Output of a DFT surrogate for real and hypothetical materials (not first-principles results)

[ML-r2SCAN+U and HSE06] hexagonal KCdCl3 in P63cm: static permittivity = 7.0